Estimates for ideal, clean interfaces

NbC (100)/Cu3VSe4 (110) interface by surrogate r²SCAN+rVV10 (remark: this method failed a lab check: work of separation) -> work of separation (WoS) 1.01 J m-2
Pm-3m MgPd(111) on Cmcm ZrGe2(021) by surrogate r²SCAN+rVV10 -> work of separation (WoS) 2.65 J m-2
Dy (0001)/LuNiSb (110) interface by surrogate r²SCAN+rVV10 (remark: this method failed a lab check: work of separation) -> work of separation (WoS) 2.32 J m-2
LuIr2 (111)/ErMg (110) interface by surrogate r²SCAN+rVV10 -> work of separation (WoS) 3.9 J m-2